1. CdSeTe (31.25% Te)/HgZnTe (56.25% Hg) interface, strained to Zn0.3125Mg0.6875Te (110): ML-HSE06 + spin-orbit coupling (remark: this method failed a lab check) hole barrier from CdSe0.6875Te0.3125 into Hg0.5625Zn0.4375Te -0.62 eV
2. In2SbSe (I41/amd), neutral Se vacancy, Se-rich: ML-DFT-r2SCAN ΔE_f 2.00 eV
3. film of monoclinic barium orthotitanate (001) on tetragonal K2HgO2(001): ML-r²SCAN+rVV10 with HSE06 band edges hole barrier from Ba2TiO4 into K2HgO2 -0.29 eV
4. BaSnO3/La0.5Y0.5LuO3 on KTaO3(001): an ML model of a dielectric-dependent hybrid + spin-orbit coupling (remark: this method failed a lab check) hole barrier from BaSnO3 into La0.5Y0.5LuO3 -1.23 eV
5. C8H6ClNO4 (P-1): ML-r²SCAN+rVV10 conduction-band effective mass 6.7 m0
6. gold(001) on sodium oxide (111) (antifluorite structure): ML-r²SCAN+rVV10 with HSE06 band edges Schottky barrier Φ_n 2.60 eV
7. Be3P2O8 (P-3m1): ML-r²SCAN+rVV10 conduction-band effective mass 0.56 m0
8. NbZnCSe2 (Pnma): ML-DFT-r2SCAN estimated band gap E_g 0.00 eV
9. V3PdAg (I4mm): ML-DFT-r2SCAN estimated band gap E_g 0.00 eV
10. K2NiC3 (C2/m): ML-r²SCAN+U conduction-band effective mass 0.90 m0
11. cubic scandium monosulfide (100)/cubic YMg(110) interface: ML-r²SCAN+rVV10 (remark: this method failed a lab check) ideal work of separation 1.39 J/m²
12. GeMoO4 (C2/m), (11-1) slab: ML-DFT-r2SCAN surface energy 1.22 J/m²
13. GaAsSb (93.75% Sb)/AlGaSb (31.25% Al) interface, strained to GaAs (001): ML-HSE06 + spin-orbit coupling (remark: this method failed a lab check) electron barrier from GaAs0.0625Sb0.9375 into Al0.3125Ga0.6875Sb -0.08 eV
14. Fm-3m TiC(100) on R-3m LaCuO2(01-12): ML-r²SCAN+rVV10 with HSE06 band edges (remark: this method failed a lab check) Schottky barrier Φ_n 1.93 eV
15. MgBeSe2 (Pna21): ML-DFT-r2SCAN conduction-band effective mass 0.33 m0
16. SrNpPaO6 (P-31m): ML-DFT-r2SCAN (remark: without LO-TO splitting) highest optical phonon frequency at Γ 647 cm⁻¹